Surrogate-model predictions for materials that may not exist (not simulated directly).

| crystal | space group | theory | result |
|---|---|---|---|
| Hf₂Nb₃Os₅O₂₀ | R3̄ | ML-r2SCAN meta-GGA | bare plasma frequency ωpl 0.8 eV |
| Rh₂Ag₂Ga | P4/mbm | ML-r2SCAN meta-GGA | bare plasma frequency ωpl 4.0 eV |
| Ti5Rh4Ga | P4/mmm | ML-r2SCAN meta-GGA | bare plasma frequency ωpl 3.8 eV |
| Sc₂SnGe₂ | I4/m | ML-r2SCAN meta-GGA | bare plasma frequency ωpl 3.4 eV |
| ordered Na₀.₅Li₀.₅Bi | P4/mmm | ML-r²SCAN, from the Fermi surface | average Drude plasma frequency 7.5 eV |
| Pd5Mg7 | C2/m | ML-r2SCAN meta-GGA | bare plasma frequency ωpl 5.9 eV |
| Mg2Sc3Ni5 | P2/m | ML-r2SCAN meta-GGA | bare plasma frequency ωpl 3.8 eV |
| Ca₂RhGe₃ | P6/mmm | ML-r2SCAN meta-GGA | bare plasma frequency ωpl 3.5 eV |
| ZrV₃FeSi₂SnPd | P3̄m1 | ML-r2SCAN meta-GGA | bare plasma frequency ωpl 1.8 eV |
| Ag₃ZnGa | P2₁/m | ML-r2SCAN meta-GGA | plasma energy ħω_p (r2SCAN) 6.9 eV |
| YPd₄In₂Al | R3̄m | ML-r2SCAN meta-GGA | bare plasma frequency ωpl 5.8 eV |
| TiVRe2 | Fm-3m | ML-r2SCAN meta-GGA | bare plasma frequency ωpl 6.6 eV |
| BaPtIn | P2₁3 | ML-r2SCAN meta-GGA | bare plasma frequency ωpl 3.1 eV |
| Ca₂Al₂Si | C2/m | ML-r2SCAN meta-GGA | bare plasma frequency ωpl 2.7 eV |
| GaOsGe | P-62m | ML-r2SCAN meta-GGA | bare plasma frequency ωpl 3.2 eV |
| Sc₄MgNi₅ | P4/mmm | ML-r2SCAN meta-GGA | bare plasma frequency ωpl 5.4 eV |
| Ta₂RhSi₂ | C2/m | ML-r2SCAN meta-GGA | bare plasma frequency ωpl 2.7 eV |
| Fe₃Si₄Ni₃Ge₄ | C2/m | ML-r2SCAN meta-GGA | bare plasma frequency ωpl 2.8 eV |
| ordered Sc₂Ge₀.₅Si₀.₅N | P6̄m2 | ML-r2SCAN meta-GGA | bare plasma frequency ωpl 4.3 eV |
| Ba5Hf12Zn5In6Au5 | Cmmm | ML-r2SCAN meta-GGA | bare plasma frequency ωpl 2.0 eV |
| Hf3Zr6TiZn2Rh20 | Pmmm | ML-r2SCAN meta-GGA | bare plasma frequency ωpl 3.3 eV |
| ordered ScTiGe₀.₅Si₀.₅ | P4mm | ML-r2SCAN meta-GGA | bare plasma frequency ωpl 2.5 eV |
| O₂NiIr₂ | Cmmm | ML-r2SCAN meta-GGA | bare plasma frequency ωpl 5.2 eV |
| Nb₃Te₁₈Pd₂PtAu₃ | P6₃mc | ML-r2SCAN meta-GGA | bare plasma frequency ωpl 1.1 eV |
| Sc₂YGa₄ | Immm | ML-r2SCAN meta-GGA | bare plasma frequency ωpl 3.3 eV |
| La₅CaAg₂ | Immm | ML-r2SCAN meta-GGA | bare plasma frequency ωpl 2.5 eV |
| CaPt₂AlSi | I4̄m2 | ML-r2SCAN meta-GGA | bare plasma frequency ωpl 5.7 eV |
| ordered CaAl₁.₅Ga₂.₅ | Ibam | ML-r2SCAN meta-GGA | bare plasma frequency ωpl 4.3 eV |
| Sr₂Ag₃Zn | Fmmm | ML-r2SCAN meta-GGA | bare plasma frequency ωpl 4.9 eV |
| HfTi₂Sb | Cmcm | ML-r2SCAN meta-GGA | bare plasma frequency ωpl 2.7 eV |
| YAl | C222₁ | ML-r2SCAN meta-GGA | bare plasma frequency ωpl 2.3 eV |
| Co₁₀Ni₁₂B₅Pd₁₈ | P4/mmm | ML-r2SCAN meta-GGA | bare plasma frequency ωpl 3.6 eV |